Surrogate-model predictions

1. cubic NbO(100) on a tetragonal V3B2(100) substrate: estimated r²SCAN+rVV10 work of separation (WoS) 5.37 J/m²
2. CsCl-type TiTc(100) on a marcasite-type NiSb2(101) substrate: estimated r²SCAN+rVV10 work of separation (WoS) 3.18 J/m²
3. orthorhombic ScGe2(010) on an orthorhombic SiS2(010) substrate: estimated r²SCAN+rVV10 (remark: this method failed a lab check: work of separation) work of separation (WoS) 0.73 J/m²
4. CrSi2-type TaGe2(0001) on a tetragonal SnO2(101) substrate: estimated r²SCAN+rVV10 (remark: this method failed a lab check: work of separation) work of separation (WoS) 2.35 J/m²
5. P4/mbm Mo3B2(100) on P63/mmc V2AlC(0001): estimated r²SCAN+rVV10 work of separation (WoS) 5.41 J/m²
6. cubic LaCd(100) on a rhombohedral YOF(0001) substrate: estimated r²SCAN+rVV10 (remark: this method failed a lab check: work of separation) work of separation (WoS) 0.7 J/m²
7. Ca(111) on WO2(100) (tugarinovite structure): estimated r²SCAN+rVV10 (remark: this method has passed no lab check, and failed one on pairs that react) interfacial cleavage energy 2.12 J/m²
8. CsCl-type TiRe(100) on a hexagonal Mg(0001) substrate: estimated r²SCAN+rVV10 work of separation (WoS) 3.27 J/m²
9. P21/c SrNb2O6(010) on F-43m ZnS(110): estimated r²SCAN+rVV10 work of separation (WoS) 0.56 J/m²
10. orthorhombic Ir2Si(001) on a trigonal SiTe2(01-11) substrate: estimated r²SCAN+rVV10 work of separation (WoS) 2.38 J/m²
11. hexagonal Cd(10-10) on a rutile-type RuO2(101) substrate: estimated r²SCAN+rVV10 work of separation (WoS) 1.2 J/m²
12. cubic K2Pt(110) on a cubic AlP(110) substrate: estimated r²SCAN+rVV10 work of separation (WoS) 1.08 J/m²